compound & symmetry & system & theory & remark & result \\
\hline
P4/nmm LaCuOS(101) on I4/m Ti5Te4(110) & - & - & ML-r2SCAN+rVV10 & this method failed a lab check & work of separation 0.9 J/m2 \\
CaMg3Zn12Se16 & I-4m2 & - & ML-HSEsol & - & estimated band gap 2.5 eV \\
WInYO₆ & P4₂nm & - & ML-DFT (r2SCAN) & - & modulus of elasticity in shear 77 GPa \\
Te(10-10)/LaNbO₄(010) stack & - & - & ML-r2SCAN+rVV10 with HSE06 band edges & - & ΔEv (Te relative to LaNbO₄) 3.2 eV \\
Ni₂W & Pnma & (021) slab & ML-RPBE & - & RPBE adsorption energy of N -1.0 eV \\
CsCuZr2F11 & P-1 & - & ML-DFT (r2SCAN) & - & modulus of elasticity in shear 18 GPa \\
Ca₂SiS₄ (calcium thiosilicate) & Ama2 & - & ML-DFT (r2SCAN) & - & lattice contribution to the thermal conductivity at 300 K (directional average, single isotope per element, r2SCAN + BTE) 1.0 W/(m K) \\
bilayer CrO₃ & - & - & ML-r2SCAN+rVV10 & this method failed a lab check & work of separation 0.28 J/m2 \\
Al₀.₁₂₅Ga₀.₈₇₅P₀.₆₈₇₅Sb₀.₃₁₂₅/AlP heterostructure, (001) orientation, at the in-plane lattice constant of GaAs & - & - & ML-HSE06 with spin–orbit coupling & this method failed a lab check & ΔEv (Al₀.₁₂₅Ga₀.₈₇₅P₀.₆₈₇₅Sb₀.₃₁₂₅ relative to AlP) 1.0 eV \\
In(001)/WSe₂ monolayer junction & - & - & ML-r2SCAN+rVV10 & - & rigid work of separation 0.4 J/m2 \\
MnZnF₆ & P2₁/m & temperature: 300 K & ML-r2SCAN+U & - & lattice thermal conductivity without isotope scattering 3 W/(m K) \\
SnNp₂Cs₂Se₆ & C2/m & - & ML-hybrid DFT (HSE06) & - & estimated band gap 1.5 eV \\
LiInTeS & Cc & (010) surface & ML-r2SCAN+rVV10 & - & surface formation energy 0.5 J/m2 \\
Sc5GeS4 & I4/m & S migration by the interstitial mechanism, path: the easiest & ML-r2SCAN on a learned potential's paths & - & migration energy 0.5 eV \\
SiGe (78.125% Ge)/In₀.₃₁₂₅Al₀.₁₈₇₅Ga₀.₅P heterostructure, (001) orientation, at the in-plane lattice constant of Ge & - & - & ML-HSE06 with spin–orbit coupling & this method failed a lab check & ΔEv (Si₀.₂₁₈₇₅Ge₀.₇₈₁₂₅ relative to In₀.₃₁₂₅Al₀.₁₈₇₅Ga₀.₅P) 0.9 eV \\
RaZrF6 & Fm-3m & - & ML-hybrid DFT (HSE06) & - & estimated band gap 9.1 eV \\